Machine-learning estimates, not calculations

hexagonal GaN, Sb–Se complex (SbGa–SeN) by ML-HSE (remark: shallow levels aren't counted) -> (+1/+3) defect level above the top of the valence band 2.88 eV
4H-SiC, Cd–H complex (Cd_{C}–H_{i}) by ML-predicted HSE (remark: shallow levels aren't counted) -> (0/+1) defect level above the top of the valence band 0.91 eV
In2O3 (space group Ia-3), diffusion of interstitial Ta, bixbyite, triply positive by surrogate HSE -> migration barrier 1.87 eV
quartz (SiO2) (space group P3_221), F–N complex (F_{O}–N_{i}) by surrogate HSE -> pairing energy for neutral pair from neutral constituents (> 0 is attractive) 5.23 eV
HfZrO4 (space group Pc), Al on Zr's site next to Sr on Zr's site, an ordered alloy by surrogate HSE -> pairing energy for Al_{Zr}[-1] + Sr_{Zr}[0] -> (Al_{Zr}-Sr_{Zr})[-1] (> 0 is attractive) 1.37 eV
zircon-type HfSiO4, Ta–vacancy complex (TaSi–VO) by estimated HSE -> pairing energy for Ta_{Si}[+1] + V_{O}[0] -> (Ta_{Si}-V_{O})[+1] (> 0 is attractive) 0.81 eV
beta-Ga2O3, C–Mo complex (CO–MoGa) by ML-HSE -> pairing energy for C_{O}[+4] + Mo_{Ga}[+2] -> (C_{O}-Mo_{Ga})[+6] (> 0 is attractive) -2.24 eV
monoclinic ZrO2 (space group P2_1/c), Ga–vacancy complex (GaZr–VZr) by surrogate HSE -> pairing energy for Fermi level at the host's own trapped hole's level (> 0 is attractive) 1.14 eV
monoclinic HfO2, B–Be complex (BHf–BeHf) by ML-predicted HSE (remark: shallow levels aren't counted) -> (+1/+2) defect level above the top of the valence band 0.53 eV
C (space group Fd-3m), diffusion of interstitial Ag, diamond-cubic, singly positive by estimated HSE -> migration barrier 2.94 eV
Ge (space group Fd-3m), vacancy-assisted diffusion of substitutional W on Ge sites, diamond-cubic, singly negative by estimated HSE -> migration barrier 1.54 eV
zincblende CdTe (space group F-43m), I–I complex (ITe–ITe) by ML-predicted HSE -> pairing energy for I_{Te}[+1] + I_{Te}[+1] -> (I_{Te}-I_{Te})[+2] (> 0 is attractive) -0.21 eV